Values estimated by a neural network for materials that may not exist (not calculations).

tetragonal BaBi$_{2}$O$_{4}$ (space group #108)
functional: ML-DFT-r2SCAN
G: 16 GPa